The (001) face of LaSiAs2P (P21) was studied in ML-r2SCAN, where its surface energy equals 0.61 J/m².